This document contains no calculations or measurements, only machine-learned estimates of what each named method would give. Some random noise has been added.

[ML-predicted r2SCAN] The film-substrate work of separation (including relaxation, with the impurity remaining on the surface where it is more stable) for NiAl (110) deposited over F at 1/4 monolayer coverage on ZrC (001) (rock salt structure) (remark: not checked against measurements) is 0.8 J/m^2.
Entry for Ag (001) on Al-terminated Ti2AlC (0001) (211 MAX structure) with Zr at 0.91 monolayer coverage where the two meet (remark: not checked against measurements): ML-predicted r2SCAN relaxed work of separation = 2.8 J/m^2.
Property: separation energy per unit area (after relaxation, impurity kept on the side that minimizes the energy); system: Mo (110) on ZrO2 (001) (tetragonal zirconia structure) with 7.7e14 S atoms per square centimetre between them (remark: not checked against measurements); ML-predicted r2SCAN value: about 0.0 J/m^2.
Question: For Zr-terminated ZrB2 (0001) (aluminium diboride structure) coated with Ce (001), with O at 1.30 monolayer coverage at the boundary (remark: not checked against measurements), what is the work of separation (relaxed, with the impurity staying on whichever surface gives the lower energy) in ML-predicted r2SCAN? Answer: 2.65 J/m^2.
[ML-predicted r2SCAN+rVV10] The relaxed separation work (lower of the values for leaving the impurity on the film or on the substrate) for an overlayer of Na (110) on Ru-terminated RuSi (111) (caesium chloride structure) with N at 1 monolayer coverage at the buried interface (remark: this method has passed no lab check, and failed one on pairs that react) is 2.24 J/m^2.
